Surrogate-model predictions

* rhombohedral lanthanum aluminate, complex formed by a substitutional P impurity at the O site and a substitutional Cl impurity at the O site (P_O–Cl_O): estimated hybrid DFT (HSE06) (remark: shallow levels aren't counted) trap level E_t − E_v (+2/+4) 1.79 eV
* monoclinic gallium oxide, complex formed by a substitutional Na impurity at the Ga site and a substitutional C impurity at the O site (Na_Ga–C_O): ML-hybrid DFT (HSE06) (remark: shallow levels aren't counted) trap level E_t − E_v (+2/+4) 2.31 eV
* zirconium silicate (I41/amd), complex formed by a substitutional Ti impurity at the Si site and a substitutional C impurity at the O site (Ti_Si–C_O): ML-estimated hybrid DFT (HSE06) (remark: shallow levels aren't counted) trap level E_t − E_v (0/+1) 3.1 eV
* monoclinic zirconia, complex formed by interstitial K and a substitutional Cd impurity at the Zr site (K_i–Cd_Zr): surrogate hybrid DFT (HSE06) (remark: shallow levels aren't counted) trap level E_t − E_v (−1/+1) 0.94 eV